Rough figures, taken from calculations and perturbed at random

We ran approximate HSE06 on C on O's site next to interstitial H in HfZrO4 in Pc (an ordered alloy) (remark: the host may rearrange around C_O–H_i(+7); C_O–H_i(+7) may not be converged; the host may rearrange around C_O(+6); C_O(+6) may not be converged) and found that its binding energy (positive if they attract) (C_O(+6) + H_i(+1) → C_O–H_i(+7)) is -0.39 eV. We ran approximate HSE06 on interstitial Cu adjacent to B incorporated on the Si sublattice in alpha-quartz silica and found that its binding energy (positive if they attract) (B_Si(0) + Cu_i(+1) → B_Si–Cu_i(+1)) is 2.59 eV. We ran approximate HSE06 on an O self-interstitial adjacent to Sn incorporated on the In sublattice in bixbyite indium(III) oxide and found that its transition level above valence band (+2/+1) is -0.03 eV. When Mg incorporated on the Si sublattice adjacent to Ge incorporated on the Si sublattice in 4H-silicon carbide is calculated with approximate HSE06, the binding energy (positive if they attract) (Ge_Si(0) + Mg_Si(-1) → Ge_Si–Mg_Si(-1)) is 0.12 eV. We ran approximate HSE06 on Y incorporated on the Hf sublattice adjacent to N incorporated on the O sublattice in monoclinic hafnia in P2_1/c (remark: the host may rearrange around N_O–Y_Hf(+5); N_O–Y_Hf(+5) may not be converged; N_O(+5) may not be converged) and found that its binding energy (positive if they attract) (N_O(+5) + Y_Hf(0) → N_O–Y_Hf(+5)) is 1.17 eV. We ran approximate HSE06 on a Sb vacancy defect adjacent to Zn incorporated on the Ga sublattice in zinc-blende gallium antimonide (remark: the host may rearrange around Zn_Ga–v_Sb(-2); v_Sb(-1) can rearrange into a lower defect; v_Sb can rearrange into a lower defect) and found that its binding energy (positive if they attract) (Fermi level at the conduction band's bottom) is 0.59 eV. When an O-on-N antisite defect adjacent to Al incorporated on the Si sublattice in disilicon dinitride oxide in Cmc2_1 is calculated with approximate HSE06, the transition level above valence band (+1/0) is -0.05 eV. When Mg incorporated on the Zr sublattice adjacent to F incorporated on the O sublattice in monoclinic zirconium dioxide in P2_1/c is calculated with approximate HSE06 (remark: the host may rearrange around F_O–Mg_Zr(+1)), the binding energy (positive if they attract) (F_O(+1) + Mg_Zr(0) → F_O–Mg_Zr(+1)) is 0.56 eV. When K on Sn's site next to Y on Sn's site in alpha-SnO in P4/nmm is calculated with approximate HSE06, the binding energy (positive if they attract) (between neutral defects) is 1.45 eV. When Sn incorporated on the Zn sublattice adjacent to Ag incorporated on the Zn sublattice in wurtzite zinc oxide in P6_3mc is calculated with approximate HSE06, the binding energy (positive if they attract) (Ag_Zn(-1) + Sn_Zn(+2) → Ag_Zn–Sn_Zn(+1)) is 0.99 eV. We ran approximate HSE06 on a substitutional B atom adjacent to a substitutional B atom in germanium-I and found that its binding energy (positive if they attract) (between neutral defects) is -0.63 eV. When an O vacancy defect adjacent to Zr incorporated on the La sublattice in hexagonal lanthana is calculated with approximate HSE06, the transition level above valence band (-2/-3) is 4.79 eV. We ran approximate HSE06 on N incorporated on the O sublattice adjacent to Ge incorporated on the Y sublattice in C-type yttria (remark: some electrons of Ge_Y–N_O(-3) may be the host's own) and found that its transition level above valence band (-2/-3) is 5.46 eV. We ran approximate HSE06 on interstitial O adjacent to a substitutional N atom in c-silicon and found that its binding energy (positive if they attract) (between neutral defects) is 1.27 eV. We ran approximate HSE06 on a W vacancy defect adjacent to Ta incorporated on the W sublattice in tungstenite (tungsten disulfide) in P6_3/mmc and found that its binding energy (positive if they attract) (Ta_W(-1) + v_W(0) → Ta_W–v_W(-1)) is 0.29 eV. When Mg incorporated on the Sc sublattice adjacent to F incorporated on the O sublattice in cubic scandia in Ia-3 is calculated with approximate HSE06, the binding energy (positive if they attract) (between neutral defects) is 5.23 eV. When an O vacancy defect adjacent to F incorporated on the O sublattice in zircon-type ZrSiO4 is calculated with approximate HSE06 (remark: the host may rearrange around F_O(-1)), the binding energy (positive if they attract) (F_O(-1) + v_O(0) → F_O–v_O(-1)) is 0.25 eV. When F incorporated on the S sublattice adjacent to C incorporated on the S sublattice in 2H-molybdenum disulphide in P6_3/mmc is calculated with approximate HSE06, the binding energy (positive if they attract) (C_S(0) + F_S(0) → C_S–F_S(0)) is 0.48 eV. We ran approximate HSE06 on Ge on Ga's site next to In on Ga's site in beta-Ga2O3 in C2/m and found that its binding energy (positive if they attract) (Ge_Ga(+1) + In_Ga(0) → Ge_Ga–In_Ga(+1)) is 0.14 eV. We ran approximate HSE06 on a substitutional O atom adjacent to a substitutional Be atom in carbon in Fd-3m and found that its binding energy (positive if they attract) (Be_C(-1) + O_C(0) → Be_C–O_C(-1)) is 5.02 eV. When a N self-interstitial adjacent to C incorporated on the Ga sublattice in wurtzite gallium nitride is calculated with approximate HSE06, the transition level below conduction band (+2/+1) is 1.62 eV. We ran approximate HSE06 on F on O's site next to Si on Ge's site in rutile GeO2 in P42/mnm and found that its binding energy (positive if they attract) (Fermi level at the conduction band's bottom) is 0.33 eV. We ran approximate HSE06 on Y incorporated on the Al sublattice in α-aluminum oxide in R-3c (remark: at or just beyond a band edge in HSE06) and found that its transition level above valence band (0/-1) is 8.3 eV. When O on P's site next to a vacancy of P in zinc-blende InP in F-43m is calculated with approximate HSE06 (remark: the host may rearrange around O_P–v_P(+2); at or just beyond a band edge in HSE06), the transition level above valence band (+4/+2) is -0.16 eV.